ML estimates for possibly hypothetical materials:

[ML-r²SCAN] Sc6MnCdNi2AsPd [P3m1, No. 156]: optical absorption per unit volume of a small spherical particle in water between 400 and 700 nm = 18.2 μm²/μm³
[ML-r2SCAN+rVV10] La3ZrNS [P21/m, No. 11]: optical absorption per unit volume of a small spherical particle in water between 400 and 700 nm = 24.0 μm²/μm³